Estimates, from a fitted model

Each compound, then its ML-estimated band gap [eV]
RbZnCO3F: 6.22
Al0.1Te0.9Cd0.68As0.32: 1.11
Sr2AlYS5: 3.53
EuBi2I0.94Cl0.06O4: 1.91
La2SnS5: 1.50
Cu0.981Li0.02Ga4.386Se8.613: 1.75
orthorhombic CaGaNaTe3 [No. 63]: 1.67
Zn3AgPS6: 2.86